README: all listed values are machine-learned estimates of what the stated method would give and should not be cited as calculations or measurements. Some random noise has been added.

Using ML-HSE06, we find that the pair dissociation energy (energy needed to split the neutral pair into isolated neutral defects) for Ag at an interstitial site and the Pt-on-Ge substitution on neighbouring sites in SiGe, ordered as zinc blende (the real alloy is random) is 1.57 eV.
What does ML-HSE06 give for the pair dissociation energy (energy needed to split the neutral pair into isolated neutral defects) of the nearest-neighbour pair of substitutional Ca on the Ge site and the N_Ge substitutional defect in Ge (Fd-3m)? 2.7 eV.
In the ML-HSE06 description of Si containing an extra C atom between lattice sites attached to the BiV complex (remark: all defects neutral), the incremental interstitial binding energy is 5.0 eV.
Turning to an extra Au atom between lattice sites held at a vacancy decorated with three In on adjacent substitutional sites in Ge, the ML-HSE06 trapping energy (energy released when the neutral cluster binds one more neutral interstitial) amounts to 2.7 eV.
According to ML-HSE06, the neutral-state binding energy for a defect pair in germanium with Se occupying one Ge site next to Cu substituting for Ge equals 1.97 eV.
When N at an interstitial site trapped by a vacancy decorated with two Al on adjacent substitutional sites in silicon is treated with ML-HSE06, the trap binding energy (last interstitial only, all species neutral, positive if trapped) is 4.8 eV.
If ML-HSE06 is used for the nearest-neighbour pair of substitutional Ag on the Si site and a single Nb atom replacing Ge in SiGe, ordered as zinc blende (the real alloy is random), the resulting neutral-pair binding energy (positive when the pair is more stable than its separate neutral parts) is 1.6 eV.
With the ML-HSE06 functional, the pair stabilization energy (energy saved by combining two neutral defects into a neutral complex) for one Mn atom in place of a host Si atom directly beside a single Ni interstitial in SiGe, ordered as zinc blende (the real alloy is random) works out to about 1.4 eV.
For an extra Al atom between lattice sites in the first coordination shell of one Ta atom in place of a host Si atom in SiGe, ordered as zinc blende (the real alloy is random), the binding energy (energy released when two neutral defects form a neutral pair) at the ML-HSE06 level of theory is 1.49 eV.
